La2ScCu9Ni9Ge10 (Immm) | ML-DFT-r2SCAN | Drude plasma energy ħΩ_p: 3.3 eV